Read every value below as a machine-learned estimate of what the stated method would give, not as a calculation or measurement. Some random noise has been added.

For Sb(0001) on wurtzite-type GaN(11-20) with S at an areal density of 1.8 nm^-2 between them (remark: not checked against measurements), the ML-estimated r2SCAN relaxed separation energy per unit area is about 0.3 J/m².
Question: For a substitutional Si atom at the plane of contact between ScSi and Ge(110) (remark: an idealized interface), what is the best-site segregation energy in ML-estimated r2SCAN? Answer: -0.04 eV.
Turning to one Zr atom in an interstitial position paired with the As-on-Si substitution at nearest-neighbour distance in SiGe, ordered as zinc blende (the real alloy is random), the ML-estimated HSE06 binding energy (cost of moving the two defects far apart, all species neutral) amounts to 0.40 eV.
In the ML-estimated HSE06 description of Ba on the Zr sublattice immediately neighbouring substitutional Pd on the Zr site in HfZrO4 (Pc), the pairing energy (isolated neutral defects minus neutral pair, positive if bound) is about 0.7 eV.
For one Se atom in place of a host Si atom at the SiGe(001) face beneath a layer of In (body-centred tetragonal) (remark: an idealized interface), we find the ML-estimated r2SCAN best-site segregation energy to be -1.29 eV.
The ML-estimated HSE06 data give the neutral complex binding energy for germanium with Fe substituting for Ge sitting right next to the Na interstitial as 1.27 eV.
